These calculated values have been blurred a little, so none is exact

formula  space group  case  method  remark  result
α-Al2O3  -  C_Al substitutional defect and Mg on the Al sublattice side by side  approximate HSE06  -  binding energy for C_Al(0) + Mg_Al(-1) → C_Al–Mg_Al(-1) 0.01 eV
monoclinic HfO2  -  C on O's site next to a vacancy of O  approximate HSE06  -  stabilization energy of the pair in C_O(-2) + v_O(+1) → C_O–v_O(-1) 0.93 eV
4H-SiC  -  vanadium-on-silicon substitution adjacent to an arsenic-on-silicon substitution  approximate HSE06 hybrid DFT  -  (2+/+) CTL above the VBM 0.46 eV
C  Fd-3m  O_C-Sn_C complex  approximate HSE06  -  binding energy (positive if they attract) (O_C(-2) + Sn_C(0) → O_C–Sn_C(-2)) 4.9 eV
wurtzite AlN  -  nearest-neighbor pair of Hf in place of one Al atom and substitutional B on the Al sublattice  approximate HSE06  -  complex binding energy, B_Al(0) + Hf_Al(0) → B_Al–Hf_Al(0) 0.61 eV
monoclinic ZrO2  -  Al substituting for Zr next to Ga replacing a Zr atom  approximate HSE06  the host may rearrange around Al_Zr–Ga_Zr(+2); the host may rearrange around Al_Zr–Ga_Zr(+1)  position of the +2/+1 level above the VBM 0.09 eV
quartz-type GeO2  -  interstitial Cl atoms in the +1 charge state  approximate r2SCAN  -  rate-limiting migration barrier (along [0 0 1]) 0.95 eV
α-quartz SiO2  -  N at a site normally held by O directly beside an empty O lattice site  approximate HSE06  N_O–v_O(+1) has rearranged away from the named sites; N_O–v_O(0) has rearranged away from the named sites  (+1/0) level measured from the valence band maximum 3.51 eV
zinc-blende GaAs  -  substitutional Ga on the As sublattice paired with Sn at a Ga site  approximate HSE06  Ga_As–Sn_Ga(-1) can rearrange into a lower defect  binding energy (Fermi level at mid-gap) 0.57 eV
beta-Ga2O3  -  Zn substituting for Ga beside substitutional Li on the Ga sublattice  approximate HSE06  -  binding energy (positive if they attract) (between neutral defects) 0.71 eV
wurtzite GaN  -  Li on Ga's site next to P on N's site  approximate HSE06  Li_Ga–P_N can rearrange into a lower defect  transition level below conduction band (-1/-2) 0.43 eV
crystalline InGaZnO4, with Ga and Zn ordered in rows  -  nearest-neighbour pair of Si at a site normally held by Ga and the N-on-O substitution  approximate HSE06  -  +3/+2 charge-state transition energy above the VBM 0.93 eV
HfZrO4  Pc  F atom occupying an O site next to Ga in place of one Hf atom, an ordered alloy  approximate HSE06  the host may rearrange around F_O–Ga_Hf(-2)  0/-2 level, VBM-referenced 4.51 eV
anatase TiO2  -  interstitial H immediately neighbouring the O vacancy  approximate HSE06  the atom fills the vacancy  binding energy (positive if they attract) (Fermi level at the conduction band's bottom) 0.89 eV
diamond cubic Si  -  N on Si's site next to interstitial C  approximate HSE06  -  equilibrium binding energy at the valence band's top 2.63 eV
Au  Fm-3m  H migration by the interstitial mechanism, fcc  approximate r2SCAN  -  diffusion barrier (in all three dimensions) 0.49 eV